Within ML-HSE06 with spin–orbit coupling, GaAs0.75Sb0.25/Hg0.5Zn0.5S, coherently strained to (001)-oriented In0.375Al0.625As (remark: this method failed a lab check) is found to have a VBO (GaAs0.75Sb0.25 − Hg0.5Zn0.5S) of 1.1 eV. Within ML-r2SCAN meta-GGA, La4O9Sr3(2 0 1) in Cc, monoclinic is found to have a surface formation energy of 0.9 J m-2. Within ML-r2SCAN meta-GGA, Al0.5Si0.5O0.93N0.55 glass (remark: a learned potential made the glass) is found to have a per-atom formation energy of -2.2 eV per atom. Within ML-r2SCAN meta-GGA, amorphous Al54As35Mg11 oxide (remark: a learned potential made the glass) is found to have a per-atom formation energy of -2.7 eV per atom. Within ML-r2SCAN meta-GGA, Mg4N4Zr in P-1, triclinic is found to have an electronic dielectric permittivity εel (r2SCAN meta-GGA) of 5.5. CdTe/Zn0.0625Mg0.9375Te, coherently strained to (110)-oriented CdTe was studied in ML-HSE06 with spin–orbit coupling (remark: this method failed a lab check), where its CBO (Zn0.0625Mg0.9375Te − CdTe) equals 0.9 eV. the Ge (110)–Ti3Ga interface was studied in ML-r2SCAN meta-GGA, where its γ_int equals 0.1 J m-2. Within ML-r²SCAN+rVV10, Hf0.77Zr0.23O0.8N0.8 glass (remark: a learned potential made the glass) is found to have a Young's modulus of elasticity of 162 GPa. Within ML-r²SCAN+rVV10 with HSE06 band edges, single-layer phosphorene on a Td-MoTe2 electrode (remark: this method failed a lab check) is found to have an n-type Schottky barrier height of 0.9 eV. Ag2As2BeK2Li3Sb in P-1, triclinic was studied in ML-r2SCAN meta-GGA, where its predicted E_gap equals 1.0 eV. Within ML-r²SCAN+rVV10, GeIrOs(2 0 1) in Pnma, orthorhombic is found to have a surface formation energy of 2.1 J m-2. NiGa2S4 in R-3m was studied in ML-HSE06 hybrid DFT, where its predicted E_gap equals 2.1 eV. AlB2-type ThNi2 (10-10)/rock-salt KI (100) was studied in ML-r²SCAN+rVV10 with HSE06 band edges (remark: this method failed a lab check), where its n-type Schottky barrier height equals 1.6 eV. Within ML-HSE06 hybrid DFT, F7GaPd in P21/c, monoclinic is found to have a predicted E_gap of 3.1 eV. wurtz-stannite Cu2ZnSiS4 (010) with a hexagonal InGaO3 (0001) overlayer was studied in ML-r²SCAN+rVV10 with HSE06 band edges, where its VBO (InGaO3 − Cu2ZnSiS4) equals -2.7 eV. Within ML-r2SCAN meta-GGA, amorphous Si81Hf19 oxide (remark: a learned potential made the glass) is found to have an ε(0) of 5.2. B2CsO6Ta in Pmn21, orthorhombic was studied in ML-r²SCAN+rVV10, where its E_f equals -2.8 eV per atom. amorphous Zr69Ga17Fe14 oxide was studied in ML-r²SCAN+rVV10 (remark: a learned potential made the glass), where its Young's modulus of elasticity equals 130 GPa. thallium in silver at 600 K was studied in ML-r2SCAN meta-GGA, where its Gibbs free energy of grain boundary segregation equals -0.2 eV. P2O5–SiO2–Y2O3 glass (35.4 mol% P2O5, 46.2 mol% SiO2, 18.5 mol% Y2O3) was studied in ML-r²SCAN+rVV10 (remark: a learned potential made the glass), where its Young's modulus of elasticity equals 63 GPa. Co2Ni3In in P4mm was studied in ML-r2SCAN meta-GGA, where its bare plasma frequency ωpl equals 5.5 eV. F6GeRa in F-43m, cubic was studied in ML-r2SCAN meta-GGA, where its electron effective mass m* equals 0.6 m0. Within ML-r²SCAN+U on a learned potential's paths, O vacancy diffusion in ordered Rb1.5K0.5O3 in C2/c, monoclinic (path: the easiest) is found to have a migration energy of 0.8 eV. cubic NiAl (111)/orthorhombic Cu2CdGeS4 (010) was studied in ML-r²SCAN+rVV10 with HSE06 band edges (remark: this method failed a lab check), where its n-type Schottky barrier height equals 0.7 eV. In0.1875Al0.8125As0.8125Sb0.1875/In0.1875Al0.8125As, coherently strained to (001)-oriented InP was studied in ML-HSE06 with spin–orbit coupling (remark: this method failed a lab check), where its VBO (In0.1875Al0.8125As0.8125Sb0.1875 − In0.1875Al0.8125As) equals 0.2 eV. Within ML-r²SCAN+rVV10, Nb2O5–SiO2–Al2O3 glass (51.2 mol% Nb2O5, 34.7 mol% SiO2, 14 mol% Al2O3) (remark: a learned potential made the glass) is found to have an energy of formation ΔEf of -2.9 eV per atom. The (021) surface of NaTiOF3 in Cmc21 was studied in ML-r2SCAN meta-GGA, where its ionization potential equals 7.8 eV. Co2Ir7La16Mg(11-20) in R3m, rhombohedral was studied in ML-r²SCAN+rVV10, where its surface formation energy equals 0.9 J m-2. Within ML-r2SCAN meta-GGA, Bi3Ca4O12P in P21, monoclinic is found to have a predicted E_gap of 1.8 eV. Within ML-r²SCAN+rVV10, C8H11ClO3S2 in P-1, triclinic is found to have a hole mass of 8 m0. Within ML-r2SCAN meta-GGA, Bi3Gd5O12 in I212121, orthorhombic is found to have a B0 of 107 GPa. Within ML-r2SCAN meta-GGA, Cu2S(1 0 0) in Pa-3, cubic is found to have a surface formation energy of 0.3 J m-2.